Properties predicted by machine learning for possibly hypothetical materials (not first-principles results).

1. amorphous Zr71Si15Ba14 oxide: ML-r2SCAN with HSE06's shift (remark: a learned potential made the glass; this method failed a lab check) estimated Tauc gap 5.30 eV
2. tetragonal Co2 Cr3 Ni4 Sn3 (P-42m, no. 111), Ni_Cr + Cr_Ni antisite pair, charge: 0: ML-r²SCAN energy to exchange two nearby atoms 0.10 eV
3. RhBi contact to AlN(10-10): ML-r²SCAN interface energy 2.36 J/m²
4. BaO (Cmmm), (131) surface: ML-r²SCAN ionization energy 2.93 eV
5. monoclinic Cr1 Mn1 O6 Y2 (P2_1/c, no. 14): ML-HSE06 static permittivity 16.9
6. amorphous SiO2/HfO2 stack with an oxide layer whose cations are 50% gallium and 50% praseodymium: ML-r²SCAN (remark: a learned potential made the glass; this method failed a lab check; the HfO2 is largely crystalline) threshold shift -0.331 V
7. YPF6 (R-3m): ML-HSE06 electronic permittivity 2.26
8. orthorhombic B1 Cr1 N1 O1 (Pmc2_1, no. 26): ML-r2SCAN+U bulk modulus 217 GPa
9. MoAu on amorphous ZrO2: ML-r²SCAN (remark: a learned potential made the glass) unrelaxed work of separation 1.24 J/m²
10. orthorhombic Ba1 Bi1 Sn1 (Pnma, no. 62), (001) face: ML-r2SCAN+rVV10 surface energy 0.48 J/m2
11. monoclinic Cs1 F14 Mg1 Zr2 (C2/c, no. 15): ML-r²SCAN hole mass 15.2 m_e
12. 1L-Sb2Te3/Zn(0001) interface: ML-r2SCAN+rVV10 with HSE06 band edges (remark: this method failed a lab check) electron barrier -0.18 eV
13. monolayer MoSSe (S side down) on Ti2CCl2: ML-r2SCAN+rVV10 unrelaxed work of separation 0.30 J/m²
14. orthorhombic Ca1 Ir1 La1 O6 (Cmmm, no. 65): ML-r²SCAN phonon-limited resistivity at 300 K 123 μΩ cm
15. rhombohedral Bi (R-3m, no. 166), dilute Ru impurity: ML-r2SCAN+rVV10 heat of solution from its element 2.42 eV
16. monolayer GaS on ZrTe2: ML-r2SCAN+rVV10 unrelaxed work of separation 0.23 J/m²
17. Sc6Os2Sn (Immm): ML-r²SCAN plasma frequency 1.58 eV
18. Ag2PuF6 (P-1): ML-r²SCAN hole mass 9.1 m_e
19. Si3SnO8 (C2): ML-r2SCAN, quasi-harmonic to first order mean linear thermal expansion at 300 K by r2SCAN 6.7 10⁻⁶/K
20. orthorhombic perovskite-type CaSnO3(001)–Ta(110) interface: ML-r2SCAN+rVV10 with HSE06 band edges electron barrier 0.15 eV
21. LiGa (Fd-3m), (110) surface: ML-PBEsol work function 3.98 eV
22. cubic Sn1 Te1 Ti6 (Pm-3, no. 200): ML-r2SCAN+rVV10 (remark: without LO-TO splitting) top optical phonon 279 cm-1
23. tetragonal F10 K4 Mn3 (I4/mmm, no. 139): ML-r2SCAN+U bulk modulus 59 GPa
24. Pb2Pa2O7 (P1): ML-r²SCAN mean electron mass 9.3 m_e
25. Ga (Fm-3m), dilute Sn solute: ML-r²SCAN heat of solution from its element 0.76 eV
26. CaSnAsP (I212121): ML-HSEsol (remark: without LO-TO splitting) top optical phonon 330 cm-1
27. rock salt-type TiN(001)–CuPd(110) interface: ML-r2SCAN+rVV10 (remark: this method failed a lab check) work of separation 2.38 J/m²
28. tetragonal Au4 Cu1 Pd4 (I4/mmm, no. 139): ML-r²SCAN phonon-limited resistivity at 300 K 3.84 μΩ cm
29. Ca3Ga2P4 (C2/c), (111) surface: ML-r2SCAN+U ionization energy 4.16 eV
30. cubic Cu1 Nb4 Te8 (F-43m, no. 216), (100) face: ML-r²SCAN surface energy 0.25 J/m2
31. junction between β-Al0.75In0.5Ga0.75O3 and β-Al0.75In0.25GaO3, strained to β-In0.25Ga1.75O3 (−201): an ML model of a dielectric-dependent hybrid + SOC (remark: this method failed a lab check) hole barrier from the first layer into the second 0.19 eV
32. amorphous Co79B12P9 alloy: ML-r²SCAN (remark: a learned potential made the glass) formation energy -0.02 eV/atom